Estimates, from a fitted model

# ML-estimated refractive index; ML-estimated electronic dielectric constant; ML-estimated average atomic volume [Å^3]; ML-estimated highest phonon frequency [cm-1]; ML-estimated Debye temperature θ_D [K]
tetragonal CBr (No. 139): 1.92 3.6 21 1400 169
MgN2H6Br2: 1.67 2.8 13.0 2800 285
SrGeSe3: 2.49 5.9 28 310 209
K2Ca2Mo2.4S0.6O12: 1.72 3.0 15.9 1100 318
HfLi8O6: 1.77 3.1 9.1 670 652
Ba0.95Sr0.05Ga4Se7: 2.54 6.2 26 290 224
YLiBr4: 1.83 3.3 29 260 165
AlI2BaO2F3: 1.92 3.6 19.2 860 217